Learned estimates of DFT results for materials that may not exist (not first-principles results).

| crystal | symmetry | method | electronic permittivity in HSE06 |
|---|---|---|---|
| Ba4GaON3 | Pbca | ML-HSE06, on the structure from r²SCAN | 5.39 |